Machine-learning estimates, not calculations

LaZn5 (0001) grown on NbSb2 (10-1); surrogate r2SCAN+rVV10; separation work: 1.75 J/m^2
Fm-3m PtIn2(111) on Im-3m Na(111); surrogate r2SCAN+rVV10; separation work: 1.18 J/m^2
Mo3Te4 (10-11) grown on ZrRu (110); surrogate r2SCAN+rVV10; separation work: 2.18 J/m^2
Mo2C (010) grown on YGe (010); surrogate r2SCAN+rVV10; separation work: 3.13 J/m^2
P21/c LaTaO4(100) on P-3m1 Sm2O2S(01-11); surrogate r2SCAN+rVV10; separation work: 1.21 J/m^2
SiC (100) [F-43m] grown on LaSF (001); surrogate r2SCAN+rVV10; separation work: 2.12 J/m^2
TaIr3 (110) grown on Pt (111); surrogate r2SCAN+rVV10; separation work: 5.1 J/m^2
Au (110) grown on MoC (11-20); surrogate r2SCAN+rVV10; separation work: 2.91 J/m^2
Pm-3n W(100) on P2/c ScNbO4(110); surrogate r2SCAN+rVV10 (remark: this method failed a lab check: work of separation); separation work: 2.4 J/m^2
Mo (110) grown on Mo3Ga (111); surrogate r2SCAN+rVV10; separation work: 4.81 J/m^2
Pm-3m ScPd3(111) on Pna21 BeSiN2(100); surrogate r2SCAN+rVV10 (remark: this method failed a lab check: work of separation); separation work: 2.97 J/m^2
Co2Si-type Ni2Si (100) with a Co (0001) overlayer; surrogate r2SCAN+rVV10 (remark: this method has passed no lab check, and failed one on pairs that react); ideal work of separation (W_sep): 3.65 J/m^2
Fm-3m TiC(100) on P42/mnm MnO2(100); surrogate r2SCAN+rVV10 (remark: this method failed a lab check: work of separation); separation work: 1.98 J/m^2
LaMg2 (111) grown on MgPd (100); surrogate r2SCAN+rVV10; separation work: 3.11 J/m^2
Pnnm Pd2B(101) on Cmcm TlI(010); surrogate r2SCAN+rVV10 (remark: this method failed a lab check: work of separation); separation work: 0.83 J/m^2
Pnma Ir2Si(010) on Fd-3m ZrMo2(110); surrogate r2SCAN+rVV10; separation work: 5.35 J/m^2
GaAsO4 (01-12) grown on MoSe2 (0001); surrogate r2SCAN+rVV10; separation work: 0.34 J/m^2
SiC (111)A [F-43m] grown on Ba2BiSbO6 (10-11); surrogate r2SCAN+rVV10; separation work: 2.66 J/m^2
Ga (111) grown on tetragonal ZrO2 (100); surrogate r2SCAN+rVV10 (remark: this method failed a lab check: work of separation); separation work: 1.03 J/m^2
fluorite-type CeO2 (111) with a Tl (0001) overlayer; surrogate r2SCAN+rVV10 (remark: this method failed a lab check: a work of adhesion's change between two substrates); ideal work of separation (W_sep): 0.7 J/m^2
Bi2GeTe4 (0001) grown on AgAlTe2 (110); surrogate r2SCAN+rVV10; separation work: 0.19 J/m^2
InBi (001) grown on MgI2 (0001); surrogate r2SCAN+rVV10 (remark: this method failed a lab check: work of separation); separation work: 0.19 J/m^2
Fd-3m Ti2C(100) on I4/mmm TiH2(101); surrogate r2SCAN+rVV10; separation work: 2.62 J/m^2
PtGe (001) grown on NiB (010); surrogate r2SCAN+rVV10; separation work: 2.25 J/m^2
BaO-terminated cubic perovskite-type BaTiO3 (001) with a Co (0001) overlayer; surrogate r2SCAN+rVV10 (remark: this method failed a lab check: a work of adhesion's change between two substrates); ideal work of separation (W_sep): 0.84 J/m^2
zircon-type HfSiO4 (100) with a Pt (111) overlayer; surrogate r2SCAN+rVV10 (remark: this method failed a lab check: a work of adhesion's change between two substrates); ideal work of separation (W_sep): 1.03 J/m^2
Fd-3m HfW2(111) on Fm-3m Cu(111); surrogate r2SCAN+rVV10; separation work: 4.21 J/m^2
Fm-3m YSb(100) on I4/mmm MoSi2(001); surrogate r2SCAN+rVV10; separation work: 1.61 J/m^2
Im-3m Fe(110) on F-43m GaP(100); surrogate r2SCAN+rVV10 (remark: this method failed a lab check: work of separation); separation work: 2.9 J/m^2
Fe (110) grown on Sr2Si (001); surrogate r2SCAN+rVV10 (remark: this method failed a lab check: work of separation); separation work: 2.08 J/m^2
Nb2C (011) grown on NdCd (110); surrogate r2SCAN+rVV10; separation work: 2.46 J/m^2
Tc (0001) grown on Pd3S (001); surrogate r2SCAN+rVV10; separation work: 3.29 J/m^2